Properties predicted by machine learning for known or invented materials:

Cs₄CuAuP₂ (space group C2/m), neutral vacancy on the Au sublattice, Au-rich growth conditions
functional: ML-r2SCAN
formation energy: 1.56 eV